Output of a DFT surrogate for materials that may not exist (not calculations):

Compound & Space group & Case & Theory & Remark & Result \\
\hline
amorphous Te26Sb11Se63 & - & - & ML-r2SCAN+D3 & a learned potential made the glass & estimated E$_g$ excluding tail states 1.07 eV \\
Pb(111) deposited on rutile-structured TiO$_2$(110) & - & - & ML-r2SCAN+rVV10 with HSE06 band edges & - & n-type barrier height 0.52 eV \\
CaU2Al2Te2O6 & R-3m & - & ML-r2SCAN, from the Fermi surface & - & mean plasma frequency 1.13 eV \\
Zr5PdZn4 & P4/mmm & - & ML-r2SCAN & - & bulk modulus K 120 GPa \\
Au$_2$BaO$_{20}$Se$_4$ & P2$_1$/m, No. 11 & hydrogen atom occupying an oxygen lattice site ($\mathrm{H_{O}}$) & ML-r2SCAN with HSE06 band edges & further charges may be stable & ε(+1/0) − E$_v$ 1.78 eV \\
C$_8$H$_{20}$Br$_2$CoO$_6$ & P$\bar{1}$, No. 2 & - & ML-r2SCAN+rVV10 & - & enthalpy of formation -0.52 eV atom⁻¹ \\
Ba$_3$Ir deposited on a-Al$_2$O$_3$ & - & - & ML-r2SCAN & a learned potential made the glass; this method failed a lab check & effective gate work function φ$_m$,eff 3.24 eV \\
MgSe/In0.375Ga0.625As0.0625Sb0.9375 on InP(001) & - & - & ML-HSE06 + SOC & this method failed a lab check & CBO (In$_{0.375}$Ga$_{0.625}$As$_{0.0625}$Sb$_{0.9375}$ − MgSe) -0.39 eV \\
CaRu2Ta2O9 & P-1 & Ru on Ca's site & ML-DD-RSH-CAM & further charges may be stable & ε(+1/0) − E$_v$ 1.24 eV \\
Cr$_2$O$_6$SnSr & R3, No. 146 & - & ML-r2SCAN+U & without LO-TO splitting & top zone-centre optical mode 688 cm⁻¹ \\
selenium monosulfide (SeS) & P2$_1$2$_1$2$_1$, No. 19 & - & ML-r2SCAN+rVV10 & - & m$_e$* 1.08 mₑ \\
a-Si$_{0.6}$Sc$_{0.4}$O$_{1.1}$N$_{0.47}$ deposited on GaN & - & - & ML-r2SCAN with hybrid band edges & a learned potential made the glass; this method failed a lab check & CBO (Si$_{0.6}$Sc$_{0.4}$O$_{1.1}$N$_{0.47}$ − GaN) 2.50 eV \\
Si–C glass (78 at.% Si and 22 at.% C, 2.632 g/cm3) & - & - & ML-r2SCAN+rVV10 & a learned potential made the glass & modulus of elasticity 165 GPa \\
Cu(111) deposited on LiCl(110) & - & - & ML-r2SCAN+rVV10 with HSE06 band edges & - & n-type barrier height 3.91 eV \\
Bi$_2$Pd$_3$S$_6$ & P$\bar{3}$m1, No. 164 & - & ML-r2SCAN+rVV10 & - & isotopically pure average lattice thermal conductivity at 300 K (r2SCAN, BTE) 2.76 W m-1 K-1 \\
TaPd$_3$/Si(110) contact, with segregated B & - & - & ML-r2SCAN & - & specific interface energy γ$_i$ 0.33 J/m^2 \\
Ge2TeS6 & C2 & - & ML-r2SCAN+rVV10 & without LO-TO splitting & top zone-centre optical mode 419 cm⁻¹ \\
(100) cubic perovskite KO$_3$Pa surface & - & - & ML-r2SCAN+rVV10 & - & ionization energy 4.43 eV \\
Sr5AgIn4 & P4/mmm & - & ML-r2SCAN & - & estimated band-gap energy 0.00 eV \\
Al$_{0.55}$Si$_{0.39}$Y$_{0.06}$O$_{1.695}$ glass & - & - & an ML model of a learned potential & - & density ρ 2.74 g cm⁻³ \\
Al$_{0.75}$Mg$_{0.21}$Ca$_{0.04}$O$_{1.375}$ glass & - & - & ML-r2SCAN & a learned potential made the glass & static dielectric constant 8.8 \\
(01$\bar{1}$5) Fe$_2$ScSi$_2$ surface & R$\bar{3}$m, No. 166 & - & ML-r2SCAN & - & vacuum work function 4.32 eV \\
C$_2$CaO$_6$Sn & R$\bar{3}$, No. 148 & - & ML-r2SCAN & - & enthalpy of formation -1.87 eV atom⁻¹ \\
LiN$_3$OY$_2$Zr & R3m, No. 160 & - & ML-r2SCAN+rVV10 & - & bulk modulus K 144 GPa \\